Machine-learning estimates, not calculations

Formula & Method & Remark & Result \\
\hline
cubic MgAg(111) on a hexagonal Ti(0001) substrate & ML-estimated r²SCAN+rVV10 & - & separation work 2.9 J/m^2 \\
cubic ScPtSb(100) on a tetragonal BiOCl(001) substrate & ML-estimated r²SCAN+rVV10 & - & separation work 0.51 J/m^2 \\
W(110)/Li2O(110) (antifluorite structure) interface & ML-estimated r²SCAN+rVV10 & this method failed a lab check: a work of adhesion's change between two substrates & ideal work of separation (W_sep) 1.62 J/m^2 \\
tetragonal Hf2Si(101) on a trigonal HfS2(0001) substrate & ML-estimated r²SCAN+rVV10 & this method failed a lab check: work of separation & separation work 1.26 J/m^2 \\